Estimated by a model fitted to DFT

When interstitial Fe atoms in the +1 charge state in ZrO2 (monoclinic) is calculated with ML-predicted r2SCAN, the energy barrier for diffusion (excluding formation) is 2.72 eV.
When substitutional Re on the Si sublattice diffusing with a Si vacancy in C54 TiSi2 is calculated with ML-r2SCAN, the long-range migration barrier is 1.83 eV.